Compound  Symmetry  Functional  Visible transmittance T_vis at a film thickness of 10 nm [%]
La6B2Bi3  I4/mmm  ML-r2SCAN  35.0